Estimates, from a fitted model

For each compound: ML-estimated Debye characteristic temperature [kelvins]; ML-estimated atomic volume [Å³]; ML-estimated linear coefficient of thermal expansion [10⁻⁶/K]; ML-estimated bulk modulus K [GPa]
LaCu₀.₈₉₂₄Ni₀.₀₇₇₆Sb₂: 234 24.7 16 72
As₁₂Ce₉Ni₂₆: 292 15.53 14 117
Ba3Ir4Si4: 241 21.9 9 105
Be₁₃Tb: 903 9.63 9 115
GaSb0.62As0.38: 294 26.0 6.5 64
F₂: 157 15.15 44 4.01
Ag₆Nd₂Se₆Te₃Yb₂: 175 25.1 14 52
CeZnFe: 204 19.29 12 65
Ge₈Ru₉Zn₇: 379 14.27 13 159
Al₄Ga₁₃P₃: 286 19.45 15 64
Zr₂Fe₀.₁Ni₀.₉: 227 18.48 12 112
Nb₀.₇₆₈Rb₀.₀₃₂CoSb: 365 17.94 9 137
Ir₀.₈₄Ru₀.₀₆Os₀.₀₃Ag₀.₀₇: 363 14.37 6.7 309
MgNi₄Tm: 352 14.07 13 135
GdH₄Sc: 447 10.86 14 80
Cd₉Pd₁₃: 253 16.36 15 128
Hf₂La₂O₉Si: 423 13.41 7.0 152
BaBiPd: 160 30.5 17 50.1
Br₃P₂RbSe₂: 132 31.1 34 11.0
ScRh4B4: 508 10.98 8 250
Ir₂MnSi: 289 13.36 8 258
CoCu₃: 360 11.63 16 145
Mg₂Ge₀.₈P₀.₂: 485 21.2 15 54
Cu₆Ti₇: 384 14.43 12 126